Machine-learning estimates, not calculations

With estimated r2SCAN+rVV10, we obtain for TaB2 (0001) [P6/mmm] on BiVO4 (11-1) [C2/c] (remark: this method failed a lab check: work of separation) an interfacial work of separation of 2.42 J/m².